Estimated by a model fitted to DFT

## rutile TiO2, nearest-neighbor pair of a Nb atom occupying a Ti site and substitutional Be on the Ti sublattice
surrogate HSE06 results
remark: shallow levels aren't counted
position of the +1/-1 level above the VBM: 0.63 eV

## MgO, substitutional Nb on the Mg sublattice diffusing with a Mg vacancy with charge -2, rock-salt
ML-predicted HSE06 results
migration barrier: 2.84 eV

## h-BN (space group P63/mmc), Ge at a B site paired with substitutional Si on the N sublattice
estimated HSE06 results
remark: shallow levels aren't counted
transition level for +2/+1 relative to the VBM: 1.08 eV

## monoclinic ZrO2 (space group P21/c), V_Zr defect in the first coordination shell of a single C atom replacing O
ML-predicted HSE06 results
remark: shallow levels aren't counted
thermodynamic charge transition level (+4/+2) from the valence band: 2.08 eV

## C (space group Fd-3m), Bi atom occupying a C site next to interstitial H
estimated HSE06 results
complex binding energy for total charge 0: 2.04 eV

## AlAs, Ni interstitial in charge state +2, zinc-blende
ML-estimated r2SCAN results
energy barrier for diffusion (excluding formation): 0.71 eV

## YF3 (space group Pnma), mobile interstitial Ta carrying total charge +5, orthorhombic
ML-r2SCAN results
kinetic barrier to long-range diffusion: 2.72 eV

## 4H-SiC (space group P63mc, hexagonal), defect pair of a vanadium-on-C substitution and a Si-on-C antisite
ML-estimated HSE06 results
binding energy (positive if they attract) (Si_C(0) + vanadium_C(+1) → Si_C–vanadium_C(+1)): 0.21 eV